Machine-learned estimates follow: all values approximate what the named method would give, and none is a calculation or measurement. Some random noise has been added.

The estimated HSE06 functional places the neutral binding energy (referenced to the two isolated neutral defects, positive if pairing is favoured) for a single Hf atom replacing In with the C_i defect as its nearest neighbour in InP at 2.2 eV.
Using estimated HSE06, we find that the interstitial trapping energy for Si (Fd-3m) containing an extra W atom between lattice sites attached to a dopant-vacancy complex of composition Bi3V (remark: all defects neutral) is 1.6 eV.
Our estimated HSE06 estimate of the binding energy (drop in energy from two distant neutral defects to one neutral pair) for the Ni_Ge substitutional defect directly beside one Pd atom in an interstitial position in germanium is about 1.4 eV.
If estimated HSE06 is used for Si with an extra C atom between lattice sites sitting right next to interstitial Co, the resulting complex binding energy (sum of the two neutral formation energies minus that of the neutral pair) is about 1.9 eV.
Question: For the Sc interstitial in the interfacial region of Zn/Si(110) (remark: an idealized interface), what is the minimum segregation energy (interface minus semiconductor interior, at the most favourable site) in estimated r2SCAN? Answer: -2.56 eV.
Turning to the complex formed when an extra Cu atom between lattice sites joins a vacancy whose nearest neighbours include four Al in silicon, the estimated HSE06 trapping energy (energy released when the neutral cluster binds one more neutral interstitial) amounts to 1.56 eV.
Estimated defect-pair binding energy (all species neutral, positive for attraction) for Au substituting for Ge paired with interstitial Mn at nearest-neighbour distance in SiGe (F-43m) (estimated HSE06): 2.0 eV.
The pairing energy (isolated neutral defects minus neutral pair, positive if bound) for Bi on the Sc sublattice and H at a site normally held by O in adjacent positions in the Sc2O3 (Ia-3) lattice, according to estimated HSE06, is 3.51 eV.
With estimated r2SCAN, the segregation energy (minimum dopant energy over interface sites minus its energy within the semiconductor) for a single Zn interstitial in the interfacial region of PdGe (MnP type)/Ge(111) (remark: an idealized interface) is -2.65 eV.
For As occupying one Si site sitting between the Ru (hcp) film and the Si(111) surface (remark: an idealized interface), estimated r2SCAN gives the segregation energy as about -0.6 eV.
Within the estimated r2SCAN approximation, the relaxed separation energy per unit area for K(110) on rock salt-type TiN(110) with S at an areal density of 10.6 nm^-2 where the two meet (remark: not checked against measurements) takes the value about 1.8 J/m2.
We consider Ti at a site normally held by Mo with a single Ru atom replacing Mo as its nearest neighbour in bulk 2H-MoS2, for which the estimated HSE06 binding energy (separated minus paired, all defects neutral) is about 0.7 eV.
[estimated r2SCAN] The segregation energy (minimum dopant energy over interface sites minus its energy within the semiconductor) for one Nb atom in an interstitial position placed at the CaGe-on-Si(001) interface (remark: an idealized interface) is -1.07 eV.
The estimated r2SCAN+rVV10 result for the work of separation after relaxation of an overlayer of W(110) on ZrO2(110) (polar orthorhombic hafnia structure) with 12.8 atoms/nm² of F at the buried interface (remark: this method failed a lab check: a work of adhesion's change between two substrates) is about 1.4 J/m².
Applied to the first-neighbour pair formed by interstitial O and an extra Al atom between lattice sites in rutile TiO2 (remark: all defects neutral), estimated HSE06 gives the binding energy as 2.3 eV.
